Approximate values: calculated results with some random noise added.

Q: What is the approximate dielectric-dependent hybrid + SOC VBO (LaScO<sub>3</sub> − Sr<sub>0.5</sub>Pb<sub>0.5</sub>ZrO<sub>3</sub>) for the LaScO<sub>3</sub>/Sr<sub>x</sub>Pb<sub>1−x</sub>ZrO<sub>3</sub> (x = 0.5) interface (substrate: Sr<sub>0.5</sub>Pb<sub>0.5</sub>ZrO<sub>3</sub>(001))? A: about -0.83 eV.
For Ar diffusing interstitially in zinc-blende GaP (F-43m, neutral), approximate DFT (r2SCAN) gives the migration barrier in all three dimensions as 0.89 eV.
Checked the approximate r2SCAN (VASP, relaxed, spin orbit: False) electron SBH shift for sample 9 of silicon contacted by amorphous Ti<sub>0.50</sub>Si<sub>0.50</sub> with the Si atom at site 2 of plane 2 (adjacent to 2 Ti and 4 Si) replaced by Sn and got 0.16 eV.
Next is selenium occupying the arsenic site at the boundary between the AlAs layer and the underlying GaAs(001) (1.56×10¹⁴ atoms/cm²), where approximate hybrid DFT (HSE06) puts the energy of segregation to the interface from within GaAs at -0.09 eV.
Approximate r2SCAN+rVV10 with HSE06 band edges predicts the VBO (PdSe<sub>2</sub> − WTeSe) for WTeSe on PdSe2 (remark: this method failed a lab check: barrier for holes) to be about -0.70 eV.
Applied to the In<sub>0.5</sub>Al<sub>0.5</sub>As<sub>0.9375</sub>P<sub>0.0625</sub>/In<sub>0.75</sub>Al<sub>0.25</sub>As<sub>0.125</sub>P<sub>0.875</sub> interface (substrate: InP(001)), approximate HSE06 + SOC gives the CBO (In<sub>0.75</sub>Al<sub>0.25</sub>As<sub>0.125</sub>P<sub>0.875</sub> − In<sub>0.5</sub>Al<sub>0.5</sub>As<sub>0.9375</sub>P<sub>0.0625</sub>) as 0.24 eV.
Note on the Mo-H pair (Mo<sub>In</sub>–H<sub>i</sub>) in bixbyite In<sub>2</sub>O<sub>3</sub> (Ia-3): binding energy of the complex for Mo<sub>In</sub><sup>+2</sup> + H<sub>i</sub><sup>+1</sup> -> (Mo<sub>In</sub>–H<sub>i</sub>)<sup>+3</sup> (positive if bound) with approximate hybrid DFT (HSE06) is -0.5 eV.
For the F-vacancy pair (F<sub>O</sub>–V<sub>N</sub>) in orthorhombic Si<sub>2</sub>N<sub>2</sub>O (Cmc2<sub>1</sub>) (remark: F_O–v_N(0) can rearrange into a lower defect; F_O–v_N can rearrange into a lower defect), approximate PBE0 gives the (+2/0) transition level above the valence band as 2.1 eV.
Using approximate r2SCAN+rVV10 with HSE06 band edges, we find that the VBO (Sc<sub>2</sub>Te<sub>3</sub> − K<sub>2</sub>S) for the orthorhombic Sc<sub>2</sub>Te<sub>3</sub>(001)/antifluorite K<sub>2</sub>S(110) interface is about 1.67 eV.
System: crystalline Nb<sub>3</sub>TiN<sub>4</sub> on Al<sub>2</sub>O<sub>3</sub>, with 7 interfacial O atoms per nm² (remark: a learned potential made the glass); functional: approximate DFT (r2SCAN); unrelaxed work of separation: 3.56 J/m2.
For orthorhombic TiSi(110) deposited on cubic Pd<sub>3</sub>Sn(100), approximate r2SCAN+rVV10 gives the ideal work of separation (W<sub>sep</sub>) as about 3.47 J/m2.
Applied to a Σ3(111) grain boundary in Mo with C at interstitial site 1, approximate r2SCAN (VASP, on a learned potential's structure, mesh ang: 32) gives the segregation energy per defect as -2.2 eV.
As for the Hf-Y pair (Hf<sub>La</sub>–Y<sub>La</sub>) in hexagonal La<sub>2</sub>O<sub>3</sub> (P-3m1), the binding energy of the complex for Fermi energy at mid-gap (positive if bound) with approximate hybrid DFT (HSE06) comes out at -0.1 eV.
The approximate r2SCAN+rVV10 with HSE06 band edges number for the CBO (GeO<sub>2</sub> − LaLuO<sub>3</sub>) of the tetragonal GeO<sub>2</sub>(110)/perovskite LaLuO<sub>3</sub>(001) interface is -3.39 eV.
For the VBO (Zn<sub>0.5625</sub>Mg<sub>0.4375</sub>Se − Hg<sub>0.1875</sub>Mg<sub>0.8125</sub>S) of the Zn<sub>x</sub>Mg<sub>1−x</sub>Se (x = 0.5625)/Hg<sub>x</sub>Mg<sub>1−x</sub>S (x = 0.1875) interface (substrate: GaAs(001)), approximate HSE06 + SOC yields about 0.96 eV.
Method: approximate hybrid DFT (HSE06); property: (−4/−5) transition level below the conduction band; structure: Ta on Hf's site next to Zr on Hf's site in HfO2 (Pca21) (remark: some electrons of Ta_Hf–Zr_Hf(-4) may be the host's own; some electrons of Ta_Hf–Zr_Hf(-5) may be the host's own; Ta_Hf–Zr_Hf(-5) may not be converged); value: 0.28 eV.
Within the approximate HSE06 + SOC approximation, the CBO (In<sub>0.4375</sub>Ga<sub>0.5625</sub>P − Al<sub>0.1875</sub>Ga<sub>0.8125</sub>As<sub>0.4375</sub>P<sub>0.5625</sub>) for the Al<sub>0.1875</sub>Ga<sub>0.8125</sub>As<sub>0.4375</sub>P<sub>0.5625</sub>/In<sub>x</sub>Ga<sub>1−x</sub>P (x = 0.4375) interface (substrate: GaAs(001)) takes the value about 0.10 eV.
[approximate r2SCAN (VASP, relaxed)] The E<sub>seg</sub> (bulk → site) for B substituting for Si in atomic layer 1 (site 1, coordinated by 1 Ti, 1 Ge and 3 Si) in sample 18 of an amorphous Ti<sub>0.50</sub>(Si,Ge)0.50 contact on Si<sub>0.5</sub>Ge<sub>0.5</sub> is about -0.39 eV.
